A fitted model's guesses for materials that may not exist (not calculations):

ML-HSE06 gives RaAl12O19 [P63mc] an estimated band gap of 6.6 eV. ML-r²SCAN gives BaCaMgO7Si2 [P2_1] an electronic permittivity by r2SCAN of 2.8. ML-HSE06 + spin-orbit coupling predicts that GaAs1−xSbx (x = 0.875)/Ge1−xSnx (x = 0.0625), pseudomorphic on In0.8125Al0.1875P(001) (remark: this method failed a lab check) has an electron barrier from the first layer into the second of -0.6 eV. ML-r2SCAN+rVV10 with HSE06 band edges predicts that Cmcm LaRh(010) on P-3m1 BaMg2P2(0001) (remark: this method failed a lab check) has an electron barrier of 0.3 eV. ML-r²SCAN gives 71.8TeO2–28.2Ta2O5 glass (mol%) (remark: a learned potential made the glass) a static dielectric constant of 22. ML-r2SCAN with HSE06 band edges predicts that the β-Ga2O3(-201)/Au5Sn interface (remark: this method failed a lab check) has an electron barrier of 0.8 eV. ML-r²SCAN predicts that V3Pt on Si(111), with segregated Ca has an interface energy of 0.2 J/m². ML-r²SCAN gives the (101) surface of Cu3Ni6Ga [P21/m] a work function of 4.7 eV. ML-r²SCAN gives Ca3Pd5 [P-62m] a plasma frequency of 3.3 eV. ML-r2SCAN+rVV10 with HSE06 band edges predicts that Pt(111) on TiO2(101) (anatase structure) has an electron barrier of 0.6 eV. ML-r²SCAN gives the (111) surface of Mo8Sb3Sn3V2 [I-4m2] a work function of 4.3 eV. ML-r²SCAN gives tungsten carbide (WC) [P-6m2] (remark: without LO-TO splitting) a highest zone-center phonon frequency of 607 cm⁻¹. ML-r2SCAN+rVV10 gives 77.3ZnO–22.7Al2O3 glass (mol%) (remark: a learned potential made the glass) a density of 4.5 g/cm³. ML-r2SCAN+rVV10 predicts that Ca3Ga6Nb6P8Sc6 [R3m] has a bulk modulus of 104 GPa. ML-r2SCAN+rVV10 with HSE06 band edges gives single-layer GeS in contact with Ca2N (remark: this method failed a lab check) an electron barrier of 0.9 eV. ML-r2SCAN+rVV10 gives a Bi2Te2Se(0001)/HfO2(010) (Pbca) stack (remark: this method failed a lab check) a work of separation of 0.4 J/m².